Rough figures, taken from calculations and perturbed at random.

The approximate DFT (r2SCAN) prediction for the energy of the highest saddle point for an impurity jump of La migration by the vacancy mechanism in HfO2 (P21/c, monoclinic, on Hf's site, paired with a vacancy of Hf, charge -5) is about 2.47 eV.
The short answer is that the approximate hybrid DFT (HSE06) energy of the highest saddle point for an impurity jump for Sn migration by the vacancy mechanism in GeO2 (P42/mnm, rutile, on Ge's site, paired with a vacancy of Ge, charge -4) is 3.15 eV.
Density functional theory with approximate DFT (r2SCAN) puts the energy of the highest saddle point for an impurity jump for the Ru–vacancy pair moving on the Ti sublattice in titanium (P6<sub>3</sub>/mmc, hcp) at 0.56 eV.
Density functional theory with approximate DFT (r2SCAN) puts the energy of the highest saddle point for an impurity jump for the Se–vacancy pair moving on the S sublattice in zinc sulfide (F-43m, zinc-blende, charge state +2) at 1.43 eV.
For Sn migration by the vacancy mechanism in SiC (F-43m, 3C, on Si's site, paired with a vacancy of Si, charge -1, unpaired electrons: 1) (remark: The final single points moved r2SCAN's barrier by -0.13 eV, so it depends on the k-points, or on which electronic state a run finds; At the lowest form or the saddle a carrier is only weakly bound, and spreads over much of the supercell), the approximate DFT (r2SCAN) energy of the highest saddle point for an impurity jump is about 3.41 eV.
The short answer is that the approximate hybrid DFT (HSE06) energy of the highest saddle point for an impurity jump for the Ge–vacancy pair moving on the Y sublattice in yttrium oxide (Ia-3, bixbyite, charge state -2) is 1.84 eV.
Our approximate DFT (r2SCAN) estimate of the energy of the highest saddle point for an impurity jump for the Cr–vacancy pair moving on the Ag sublattice in silver (Fm-3m, fcc) is about 1.06 eV.
For reference, the approximate DFT (r2SCAN) energy of the highest saddle point for an impurity jump for N migration by the vacancy mechanism in LiTaO3 (R3c, rhombohedral, on O's site, paired with a vacancy of O, charge +1) is about 2.31 eV.
Going by approximate hybrid DFT (HSE06), the energy of the highest saddle point for an impurity jump for Si migration by the vacancy mechanism in BAs (F-43m, zinc-blende, on B's site, paired with a vacancy of B, charge -2) should be about 1.44 eV.
When the Ge–vacancy pair moving on the La sublattice in lanthanum oxide (P-3m1, hexagonal, charge state -2) (remark: The lowest form's or the saddle's largest moves, in the smaller cell and then in HSE06, add up to over 0.8 Å, so HSE06's value is less sure) is treated with approximate hybrid DFT (HSE06), the energy of the highest saddle point for an impurity jump is about 2.1 eV.
Question: For the Mo–vacancy pair moving on the Ti sublattice in titanium (P6<sub>3</sub>/mmc, hcp), what is the energy of the highest saddle point for an impurity jump in approximate DFT (r2SCAN)? Answer: about 0.83 eV.
